Machine-learning estimates, not calculations

Im-3m Cr(110) on Pm-3m BaMoO3(100) by ML-r2SCAN+rVV10 -> interface separation energy 3.13 J/m^2
CaTiO₃(010) (Pnma) on top of HfO₂(100) (P4₂/nmc) by ML-r2SCAN+rVV10 -> interface separation energy 1.9 J/m^2